Estimates, from a fitted model

For each compound: ML-estimated band gap [eV]; ML-estimated thermal conductivity [W m⁻¹ K⁻¹]; ML-estimated atomic volume [Å³/atom]
Mn$_{10}$B$_{3}$Br$_{3}$O$_{13}$ | 4.05, 2.8, 14.94
SrLiErS$_{3}$ | 3.62, 2.2, 22.0
LaSeBO$_{2}$ | 3.34, 3.3, 19.72
Ba0.78Sr0.22S | 3.69, 2.9, 31.2
Bi$_{0.2}$Yb$_{1.8}$Se$_{2.73}$O$_{0.27}$ | 1.09, 0.9, 23.9
Li$_{0.7}$Sn$_{0.3}$MgBi | 0.15, 2.6, 26.5
ErIn2.85Sc0.15S6 | 1.33, 1.2, 22.0
Bi3AlTeO9 | 3.01, 1.4, 13.50
RbYbSnSe4 | 1.37, 0.8, 30.6
Al$_{1.96}$Fe$_{0.04}$SiO$_{5}$ | 6.12, 9, 10.07
Fe$_{1.01}$S$_{0.06}$Se$_{0.94}$ | 0.80, 3.6, 18.98
TlCl$_{3}$ | 3.41, 0.77, 28.7
Be$_{0.25}$Hg$_{0.75}$Se | 0.74, 0.9, 24.9
Na$_{0.25}$Ag$_{0.75}$SnAsS$_{5}$ | 2.02, 0.77, 23.4
Na4WS5 (space group P-1) | 2.50, 1.2, 22.7
K$_{2}$PtI$_{5.82}$F$_{0.18}$ | 1.33, 0.59, 37.6